# Surrogate-model predictions for materials that may not exist (not first-principles results)

ML-r2SCAN on a learned potential's paths gives F migration by the vacancy mechanism in Na2PdH2F8 (C2/m) (charge: -1, path: the easiest) a migration energy ΔEm of 0.47 eV.